# Approximate values from a learned model for possibly hypothetical materials

| Crystal | Symmetry | System | Functional | E_surf [J/m²] |
|---|---|---|---|---|
| Ba5Ge3Po11(100) slab | P-1 | - | ML-r²SCAN | 0.24 |
| RbBeF3(001) slab | Pnma | - | ML-r2SCAN+rVV10 | 0.31 |
| Mg2Ta2O7 | P-1 | (01-1) surface | ML-r²SCAN | 0.95 |
| Sc3Th2Fe8Ag2 | I-4 | (211) surface | ML-r²SCAN | 1.59 |